In place of calculations or measurements, all entries below give a machine-learned model's estimate of what the named method would yield. Some random noise has been added.

In this work, the bulk-to-interface segregation energy for the VGe2 (CrSi2 type)/Si(111) interface with Ti at an interstitial site (remark: an idealized interface) at the ML-predicted r2SCAN level is about -1.69 eV.
Question: For the H adatom and the Pt-on-Mo substitution side by side in monolayer MoSe2, what is the neutral-pair binding energy (positive when the pair is more stable than its separate neutral parts) in ML-predicted HSE06? Answer: about 1.7 eV.
Result for Se at a site normally held by Ge in the first coordination shell of one Mn atom in place of a host Si atom in SiGe (F-43m) (remark: all defects neutral), ML-predicted HSE06 level, defect-pair binding energy: 2.3 eV.
When Hf-ended orthorhombic perovskite-type SrHfO3(101) covered first with 1.1e15 atoms/cm² of B and then with W(110) (remark: not checked against measurements) is treated with ML-predicted r2SCAN, the work of separation after relaxation is about 1.06 J/m².
